Properties predicted by machine learning for known or invented materials (not first-principles results)

With ML-r2SCAN with HSE06 band edges, we obtain for a Tm dopant on a Cd site (TmCd) in CdGeAsP (Cc) (remark: further charges may be stable; 4f levels left out) a (0/1+) donor level above the valence band of 1.04 eV. With ML-DD-RSH-CAM, we obtain for Se on Ba's site in BaNbSbO6 (P-31c) (remark: further charges may be stable) a (0/1+) donor level above the valence band of 3.19 eV. With ML-r2SCAN with HSE06 band edges, we obtain for a H interstitial defect (H_{i}) in velikite (SnHgCu2S4) (remark: further charges may be stable) a (0/1+) donor level above the valence band of 0.68 eV. Calculations on W vacancy in Zn2BeWN4 (I-4) with ML-hybrid DFT (HSE06) (remark: further charges may be stable) yield a (0/1+) donor level above the valence band of 2.30 eV. Calculations on a missing Ca atom (VCa) in scheelite-type CaSeO4 with ML-hybrid DFT (HSE06) (remark: further charges may be stable) yield a (0/1+) donor level above the valence band of 0.96 eV. Calculations on a missing Hf atom (VHf) in Hf3GeO8 (I-42m) with ML-hybrid DFT (HSE06) (remark: further charges may be stable) yield a (0/1+) donor level above the valence band of 1.47 eV. With ML-DD-RSH-CAM, we obtain for C vacancy in Sr3Ir(CN)3 (P63/m) (remark: further charges may be stable) a (0/1+) donor level above the valence band of 0.42 eV. With ML-r2SCAN with HSE06 band edges, we obtain for Si vacancy in Sr2Mg2GeSi (P4mm) (remark: further charges may be stable) a (0/1+) donor level above the valence band of 0.46 eV. With ML-r2SCAN+rVV10 with HSE06 band edges, we obtain for a Ho dopant on a Hg site (HoHg) in HgSe (P3221) (remark: further charges may be stable; 4f levels left out) a (0/1+) donor level above the valence band of 1.40 eV. With ML-DD-RSH-CAM, we obtain for a missing F atom (VF) in HfRb2F6 (P-3m1) (remark: further charges may be stable) a (0/1+) donor level above the valence band of 8.97 eV. Calculations on a missing Ba atom (VBa) in BeBaF4 (C2) with ML-r2SCAN with HSE06 band edges (remark: further charges may be stable) yield a (0/1+) donor level above the valence band of 1.30 eV. With ML-r2SCAN+rVV10 with HSE06 band edges, we obtain for Mn on the S site (MnS) in MnSb4SeS6 (C2/m) (remark: further charges may be stable) a (0/1+) donor level above the valence band of 0.70 eV. Calculations on interstitial H in Dy4Te3S4 (C2/m) with ML-DD-RSH-CAM (remark: further charges may be stable; 4f levels left out) yield a (0/1+) donor level above the valence band of 1.51 eV. With ML-hybrid DFT (HSE06), we obtain for a Sr dopant on a Li site (SrLi) in Cu3Li3As2S8 (P-4) (remark: further charges may be stable) a (0/1+) donor level above the valence band of 1.49 eV. With ML-DD-RSH-CAM, we obtain for F vacancy in Ca2AlO3F (P4/nmm) (remark: further charges may be stable) a (0/1+) donor level above the valence band of 4.94 eV. With ML-r2SCAN with HSE06 band edges, we obtain for a missing O atom (VO) in Ge5W8O22 (Cm) (remark: further charges may be stable) a (0/1+) donor level above the valence band of 0.88 eV. Calculations on S on the Al site (SAl) in AlBa2S4 (P-1) with ML-r2SCAN+rVV10 with HSE06 band edges (remark: further charges may be stable) yield a (0/1+) donor level above the valence band of 0.85 eV. With ML-hybrid DFT (HSE06), we obtain for a Sr dopant on an Ag site (SrAg) in GaAgO2 (R-3m) (remark: further charges may be stable) a (0/1+) donor level above the valence band of 2.01 eV. Calculations on a F dopant on a Te site (FTe) in MoTe2 (R3m) with ML-r2SCAN+rVV10 with HSE06 band edges (remark: further charges may be stable) yield a (0/1+) donor level above the valence band of 0.67 eV. Calculations on a native Se interstitial (Se_{i}) in Mg3Se2S (Cc) with ML-r2SCAN+rVV10 with HSE06 band edges (remark: further charges may be stable) yield a (0/1+) donor level above the valence band of 0.73 eV. With ML-r2SCAN+rVV10 with HSE06 band edges, we obtain for a native K interstitial (K_{i}) in KFr3H7 (Pmm2) (remark: further charges may be stable) a (0/1+) donor level above the valence band of 2.54 eV. Calculations on a N dopant on an O site (N_{O}) in V2Zn4O9 (P21) with ML-hybrid DFT (HSE06) (remark: further charges may be stable) yield a (0/1+) donor level above the valence band of 0.79 eV. Calculations on a native P interstitial (P_{i}) in Fe15VP64 (C2) with ML-r2SCAN with HSE06 band edges (remark: further charges may be stable) yield a (0/1+) donor level above the valence band of 0.88 eV. Calculations on a native Se interstitial (Se_{i}) in Al5AgSe8 (F-43m) with ML-hybrid DFT (HSE06) (remark: further charges may be stable) yield a (0/1+) donor level above the valence band of 0.42 eV.